Surrogate-model predictions

When a defect pair of a substitutional B impurity at the Hf site and interstitial O (B_Hf–O_i) in monoclinic HfO2 is calculated with ML-HSE06, the binding energy for (B_Hf–O_i)⁻¹ from B_Hf⁻¹ + O_i⁰ (positive = bound) is 0.8 eV.